Machine-learning estimates for possibly hypothetical materials (not first-principles results):

[ML-r2SCAN] BaCaS2 (No. 227), (331) face: ionization energy = 4.3 eV
[ML-r²SCAN+rVV10] Ba2Y2Se5 (No. 64), (100) face: ionization energy = 4.6 eV